{"compound": "PtSe2(0001)/SrCaSi(100) stack", "method": "ML-r2SCAN+rVV10", "remark": "this method failed a lab check", "interfacial work of separation [J/m²]": 0.9}
{"compound": "RbI(100)/SiGe(110) stack", "method": "ML-r2SCAN+rVV10", "remark": "this method failed a lab check", "interfacial work of separation [J/m²]": 0.2}
{"compound": "Ni3Sn4(001)/MgAl2O4(110) stack", "method": "ML-r2SCAN+rVV10", "remark": "this method failed a lab check", "interfacial work of separation [J/m²]": 1.0}
{"compound": "Al(110)/PtIn2(110) stack", "method": "ML-r2SCAN+rVV10", "remark": "this method failed a lab check", "interfacial work of separation [J/m²]": 1.9}
{"compound": "HgF2(111)/MgO(100) stack", "method": "ML-r2SCAN+rVV10", "remark": "this method failed a lab check", "interfacial work of separation [J/m²]": 1.1}
{"compound": "Ag(100)/B6As(0001) stack", "method": "ML-r2SCAN+rVV10", "remark": "this method failed a lab check", "interfacial work of separation [J/m²]": 2.2}
{"compound": "R-3m Bi(01-12) on P63mc CdSe(10-10)", "method": "ML-r2SCAN+rVV10", "remark": "this method failed a lab check", "interfacial work of separation [J/m²]": 0.4}
{"compound": "PdTe(0001)/CaZn2P2(10-11) stack", "method": "ML-r2SCAN+rVV10", "remark": "this method failed a lab check", "interfacial work of separation [J/m²]": 0.9}
{"compound": "BaHCl(001)/BaTe2(100) stack", "method": "ML-r2SCAN+rVV10", "remark": "this method failed a lab check", "interfacial work of separation [J/m²]": 0.4}
{"compound": "Cu2HgSiSe4(010)/BiInO3(010) stack", "method": "ML-r2SCAN+rVV10", "remark": "this method failed a lab check", "interfacial work of separation [J/m²]": 0.6}
{"compound": "BaSnO3(100)/Ge(100) stack, coincidence cell 2", "method": "ML-r2SCAN+rVV10", "remark": "this method failed a lab check", "interfacial work of separation [J/m²]": 1.7}
{"compound": "hexagonal C(0001)/Sb2Se3(101) stack", "method": "ML-r2SCAN+rVV10", "remark": "this method failed a lab check", "interfacial work of separation [J/m²]": 0.2}
{"compound": "Pnma LaCrO3(100) on Fd-3m LiZn(110)", "method": "ML-r2SCAN+rVV10", "remark": "this method failed a lab check", "interfacial work of separation [J/m²]": 1.8}
{"compound": "TiAlN2(001) [rock salt (100)]/LaSb(100) stack", "method": "ML-r2SCAN+rVV10", "remark": "this method failed a lab check", "interfacial work of separation [J/m²]": 1.2}
{"compound": "V3Si(110)/hexagonal MoS2(0001) stack", "method": "ML-r2SCAN+rVV10", "remark": "this method failed a lab check", "interfacial work of separation [J/m²]": 2.3}
{"compound": "tetragonal PbTiO3(100)/HgCdTe2(001) [zincblende (100)] stack", "method": "ML-r2SCAN+rVV10", "remark": "this method failed a lab check", "interfacial work of separation [J/m²]": 0.4}